Machine-learning estimates, not calculations

MgH₂ (100) on top of ZnSb₂O₆ (100); ML-r2SCAN+rVV10; work of separation (WoS) 2.58 J m-2
V₃Sn (100) on top of MgTe₂ (100); ML-r2SCAN+rVV10 (remark: this method failed a lab check: work of separation); work of separation (WoS) 2.19 J m-2